- Bi4MgO8 [P-1]: ML-r2SCAN high-frequency dielectric constant ε$_{∞}$ 6.4
- bilayer CuCl(OH): ML-r2SCAN+rVV10 (remark: this method failed a lab check) W$_{sep}$ 0.45 J/m^2
- N-terminated diamond(110) with a ScCu overlayer: ML-r2SCAN with HSE06 band edges (remark: this method failed a lab check) Schottky barrier height for electrons 2.7 eV
- amorphous Si$_{23.9}$Y$_{13.3}$La$_{2}$O$_{41.4}$N$_{19.5}$: ML-r2SCAN with HSE06's shift (remark: a learned potential made the glass; this method failed a lab check) predicted E$_{g}$ (Tauc) 4.8 eV
- TlPrTe2 [R-3m], (10-14) surface: ML-r2SCAN+rVV10 (remark: 4f levels left out) valence band maximum below the vacuum level 4.4 eV
- Ag3Zn on amorphous Al2O3: ML-r2SCAN (remark: a learned potential made the glass) W$_{sep}$ (unrelaxed) 0.6 J/m^2
- SiGeO$_{3}$ [Pbca, No. 61], As on the Ge site: ML-r2SCAN with HSE06 band edges (remark: further charges may be stable) trap level E$_{t}$ − E$_{v}$ (+1/0) 2.6 eV
- Mg2CaTe3 [P-62m], Te on Ca's site: ML-r2SCAN+rVV10 with HSE06 band edges (remark: further charges may be stable) trap level E$_{t}$ − E$_{v}$ (+1/0) 0.5 eV
- Ti3CrC [C2], (42-1) surface: ML-r2SCAN γ$_{surf}$ 2.2 J/m^2
- Ag$_{6}$Fe$_{5}$ [C2/m, No. 12]: ML-r2SCAN Drude plasma frequency 5.1 eV
- Sr3PbSe2SO [P3]: ML-r2SCAN+rVV10 predicted band gap 2.2 eV
- InS(100) [Pnnm]/PbZrO$_{3}$(011) [Pbam] interface: ML-r2SCAN+rVV10 (remark: this method failed a lab check) ideal work of separation 0.6 J/m^2
- Er3Si5 on O-terminated diamond(111): ML-r2SCAN with HSE06 band edges (remark: this method failed a lab check; 4f levels left out) Schottky barrier height for electrons 3.3 eV
- amorphous Ni-P-Si-Pt (23 at.% P, 14 at.% Si and 14 at.% Pt, balance Ni): ML-r2SCAN (remark: a learned potential made the glass) density (d) 8.8 g cm⁻³
- 1L-SnS supported on VTe$_{2}$: ML-r2SCAN+rVV10 with HSE06 band edges (remark: this method failed a lab check) Schottky barrier height for electrons 1.6 eV
- SnSi(BO$_{3}$)$_{2}$ [R$\bar{3}$, No. 148]: ML-r2SCAN+U enthalpy of formation -2.5 eV atom⁻¹